Estimates, from a fitted model

Each compound, then its ML-estimated elastic constant C44 [gigapascals]
CsZnF3 = 22
Sr0.8Er0.2 = 11
KMnH3 = 18
Nb0.1Ta0.9Si2 = 150
MgNb2PbO8 = 58
Al2CF2 = 64
Cs4Rb3Dy2Cl13 = 5.6
CaPt3 = 90
BGa3N4 = 110
Cs0.3Rb0.7I = 3.8
ordered K0.5Cs0.5Cl = 5.3
PbMg0.4Nb0.6O3 (Pm-3m) = 73
Fe0.29Ni0.71 = 120
Na2SeBr6 (Fm-3m) = 9
BaY4 = 16
PbMg0.7Nb0.3O3 = 63
Hf0.83Lu0.17O1.909 = 80
Fe1.04Pd2.96 = 90
Y1.8Er0.2Nb2.949 = 23
ErNi2Pt2I (I4/mmm) = 35
CaY2 = 20
Mg0.9Mn0.1H2O2 (P-3m1) = 24
Rb2Be2Cu3F12 = 18
Mg8Pb3 = 22
Tl2AgSbCl6 = 9
HoTe2 = 25
LiClO3 = 13
Pd16O0.07S6.93 = 41
Nd3Co29N4B10 = 100
LiCdF3 (Pm-3m) = 23
Li8CoCl10 = 17
HoSe0.594S0.396O0.006 = 31